Surrogate-model predictions

The Sn(Si)–Ni(i) complex in 4H-silicon carbide was studied in ML-HSE06, where its binding energy (positive if they attract) (Sn_Si(0) + Ni_i(-1) → Sn_Si–Ni_i(-1)) equals 0.19 eV.
Within ML-predicted HSE06, the Ni(i)–Ni(i) complex in diamond cubic silicon (Fd-3m, No. 227) is found to have a binding energy (positive if they attract) (between neutral defects) of 0.12 eV.
Within ML-HSE06, the Ge(Hf)–P(Si) complex in hafnon (hafnium silicate) is found to have a binding energy (positive if they attract) (Ge_Hf(-2) + P_Si(-3) → Ge_Hf–P_Si(-5)) of -0.68 eV.
Fe on Mo's site next to interstitial H in 2H-MoS2 (P63/mmc) was studied in ML-HSE06, where its binding energy (positive if they attract) (between neutral defects) equals 0.05 eV.
Within estimated HSE06, Sr on Hf's site next to interstitial Cr in monoclinic HfO2 (P21/c) is found to have a binding energy (positive if they attract) (Sr_Hf(-1) + Cr_i(+3) → Sr_Hf–Cr_i(+2)) of 2.28 eV.
Si on Se's site next to Sn on Zn's site in zinc-blende ZnSe (F-43m) was studied in ML-HSE06, where its binding energy (positive if they attract) (Fermi level at the valence band's top) equals 0.44 eV.
Within ML-estimated HSE06, the Be(Sn)–La(Sn) complex in rutile tin dioxide is found to have a binding energy (positive if they attract) (Be_Sn(+1) + La_Sn(0) → Be_Sn–La_Sn(+1)) of 1.95 eV.
Within estimated HSE06, interstitial Fe next to interstitial Fe in beta-Si3N4 (P63/m) is found to have a binding energy (positive if they attract) (Fermi level at mid-gap) of 0.52 eV.
The B(Ca)–In(Ca) complex in alpha-calcium fluoride was studied in ML-estimated HSE06, where its binding energy (positive if they attract) (B_Ca(-1) + In_Ca(+1) → B_Ca–In_Ca(0)) equals 1.78 eV.
Within estimated HSE06, the Ag(B)–Ti(B) complex in c-boron nitride is found to have a binding energy (positive if they attract) (between neutral defects) of 3.71 eV.
The Li(Ga)–Zn(Ga) complex in zincblende gallium antimonide was studied in ML-HSE06, where its binding energy (positive if they attract) (Fermi level at the valence band's top) equals -0.08 eV.
Within estimated HSE06, the v(Ti)–v(Ti) complex in anatase titanium dioxide is found to have a binding energy (positive if they attract) (between neutral defects) of 0.9 eV.